These calculated values have been blurred a little, so none is exact.

In the case of a film of V2B3(010) on FeAs2(101) (remark: this method failed a lab check: a barrier's change between two metals on one substrate), the electron barrier height from approximate r2SCAN+rVV10 with HSE06 band edges is 0.7 eV.
Note on a film of Co2FeAl(110) on Bi2In4S9(001) (remark: this method failed a lab check: a barrier's change between two metals on one substrate): electron barrier height with approximate r2SCAN+rVV10 with HSE06 band edges is about 0.7 eV.
The electron injection barrier that approximate r2SCAN with hybrid band edges assigns to a 4H-SiC channel with a CaHfO3 dielectric (remark: a learned potential made the glass; this method failed a lab check: barrier for electrons) is about 0.2 eV.
Approximate r2SCAN with HSE06 band edges puts the electron barrier height for the Si(111)/MnSi interface, with segregated Ge (remark: this method failed its lab check) at 0.0 eV.
The short answer is that the approximate r2SCAN with hybrid band edges electron injection barrier for amorphous Hf2Y2O7 on Ga2AsSb (remark: a learned potential made the glass; this method failed its lab check) is about 2.47 eV.
Estimated electron barrier height for the Ge(111)/ScIn3 interface (remark: this method failed its lab check) (approximate r2SCAN with HSE06 band edges): 0.5 eV.
The approximate r2SCAN with HSE06 band edges value of the electron barrier height for the 3C-SiC(100)/LaCu2 interface (remark: this method failed its lab check) is 0.9 eV.
Applied to a film of TiSi2(010) [Fddd] on BiSe2(100) (remark: this method failed a lab check: a barrier's change between two metals on one substrate), approximate r2SCAN+rVV10 with HSE06 band edges gives the electron barrier height as about 1.04 eV.
Entry for a film of NiGe(001) on Sb2Te3(0001) (remark: this method failed a lab check: a barrier's change between two metals on one substrate): approximate r2SCAN+rVV10 with HSE06 band edges electron barrier height = about -0.5 eV.
Property: electron barrier height; system: monolayer α-In2Se3 (octahedral In down) on TaN(110) (remark: the sheet didn't stay whole; this method failed a lab check: a barrier's change between two contacts, against spectra); approximate r2SCAN+rVV10 with HSE06 band edges value: about 0.0 eV.
The approximate r2SCAN with HSE06 band edges result for the electron barrier height of Gd3Si5 on diamond(110) (remark: this method failed its lab check; 4f levels left out) is about 3.65 eV.
In the case of a film of TaSb2(001) on monoclinic HfO2(11-1) (remark: this method failed a lab check: a barrier's change between two metals on one substrate), the electron barrier height from approximate r2SCAN+rVV10 with HSE06 band edges is about 1.84 eV.
Next is a film of Ti5Al2C3(0001) on TiO2(101) [P42/mnm] (remark: this method failed a lab check: a barrier's change between two metals on one substrate), where approximate r2SCAN+rVV10 with HSE06 band edges puts the electron barrier height at 0.2 eV.
Our approximate r2SCAN+rVV10 with HSE06 band edges estimate of the electron barrier height for monolayer HfS2 on NbSe2 (remark: this method failed a lab check: a barrier's change between two contacts, against spectra) is about 0.9 eV.
Turning to the AlN(000-1)/PtTe interface (remark: this method failed its lab check), the approximate r2SCAN with HSE06 band edges electron barrier height amounts to 3.53 eV.
